Approximate values from a learned model for known or invented materials (not first-principles results):

When F-terminated diamond(110) with a ZrMo2 overlayer is calculated with ML-r²SCAN, the interface energy is -3.20 J/m².
When CdTe(110) with a PtCoO2 overlayer is calculated with ML-r²SCAN, the interface energy is -1.02 J/m².
When Ga2AsP(001) with an AuSn overlayer is calculated with ML-r²SCAN, the interface energy is 0.72 J/m².
We ran ML-r²SCAN on F-terminated diamond(100) with an Ir overlayer and found that its interface energy is -1.20 J/m².
When SiGe(100) with a Re2P overlayer is calculated with ML-r²SCAN, the interface energy is 1.35 J/m².
When Si(100) with a TiH2 overlayer, with Sb segregated at the interface is calculated with ML-r²SCAN, the interface energy is 1.17 J/m².
When AlGaAs2(001) with a TiSi overlayer is calculated with ML-r²SCAN, the interface energy is 0.88 J/m².
When SiGe(110) with a Pd3Pb overlayer is calculated with ML-r²SCAN, the interface energy is -0.45 J/m².
We ran ML-r²SCAN on BeTe(001) with a Ti3Pd5 overlayer and found that its interface energy is 0.61 J/m².
When c-BN(001) with an YIn3 overlayer is calculated with ML-r²SCAN, the interface energy is 3.46 J/m².
When ZnSe(001) with a VSn2 overlayer is calculated with ML-r²SCAN, the interface energy is 0.59 J/m².
When CdTe(001) with a RuGa overlayer is calculated with ML-r²SCAN, the interface energy is 0.79 J/m².